Surrogate-model predictions

According to ML-predicted r2SCAN+rVV10, D0a Cu3Al(100) with a hexagonal NbN(10-10) overlayer has an interfacial work of separation of 2.15 J m-2.

According to ML-predicted r2SCAN+rVV10, tetragonal Cu2ZnGeS4(001) with an orthorhombic CuSe2(010) overlayer (remark: this method failed a lab check: work of separation) has an interfacial work of separation of 0.47 J m-2.

At the ML-predicted r2SCAN+rVV10 level, trigonal MgI2(0001) with a cubic Li2Te(111) overlayer shows an interfacial work of separation of 0.15 J m-2.

At the ML-predicted r2SCAN+rVV10 level, Hf(0001)/YSi(111) (remark: this method has passed no lab check, and failed one on pairs that react) shows an interfacial work of separation of 2.76 J m-2.

At the ML-predicted r2SCAN+rVV10 level, cubic BaMoO3(110) with a 3C-Ag(110) overlayer shows an interfacial work of separation of 1.02 J m-2.

At the ML-predicted r2SCAN+rVV10 level, tetragonal BiOCl(001) with a MgCu2-type ZrW2(100) overlayer (remark: this method failed a lab check: work of separation) shows an interfacial work of separation of 1.17 J m-2.

At the ML-predicted r2SCAN+rVV10 level, Cr(110)/MgTiO3(10−14) (remark: this method failed a lab check: a work of adhesion's change between two substrates) shows an interfacial work of separation of 1.84 J m-2.

According to ML-predicted r2SCAN+rVV10, cubic K2Pt(110) with a cubic Laves phase LuIr2(100) overlayer (remark: this method failed a lab check: work of separation) has an interfacial work of separation of 1.65 J m-2.